ML estimates for real and hypothetical materials.

We ran ML-r2SCAN+rVV10 with HSE06 band edges on Fm-3m Ag(111) on Pbcn AlTaO4(010) (remark: this method failed a lab check) and found that its n-SBH is 1.51 eV.
We ran ML-r2SCAN+rVV10 with HSE06 band edges on I4/mmm In(101) on P-4m2 CdZnTe2(112) [zincblende (110)] (remark: this method failed a lab check) and found that its n-SBH is 0.83 eV.
When cubic Ag(110) on top of tetragonal Ba<sub>2</sub>HfS<sub>4</sub>(001) is calculated with ML-r2SCAN+rVV10 with HSE06 band edges (remark: this method failed a lab check), the n-SBH is -0.31 eV.
We ran ML-r2SCAN+rVV10 with HSE06 band edges on cubic ThN(100) on top of orthorhombic NaAlF<sub>4</sub>(010) (remark: this method failed a lab check) and found that its n-SBH is 0.88 eV.
We ran ML-r2SCAN+rVV10 with HSE06 band edges on monoclinic CuAl(001) on top of tetragonal ZnSnP<sub>2</sub>(100) (remark: this method failed a lab check) and found that its n-SBH is 1.00 eV.
When hexagonal Ta<sub>2</sub>AlC(0001) on top of orthorhombic Ba<sub>2</sub>ZnBi<sub>2</sub>(010) is calculated with ML-r2SCAN+rVV10 with HSE06 band edges (remark: this method failed a lab check), the n-SBH is 0.06 eV.
We ran ML-r2SCAN+rVV10 with HSE06 band edges on P63/mmc Tl(0001) on P-4m2 HgCdTe2(001) [zincblende (100)] (remark: this method failed a lab check) and found that its n-SBH is -0.24 eV.
We ran ML-r2SCAN+rVV10 with HSE06 band edges on cubic Au(111) on top of tetragonal ZnSb<sub>2</sub>O<sub>6</sub>(100) (remark: this method failed a lab check) and found that its n-SBH is -0.11 eV.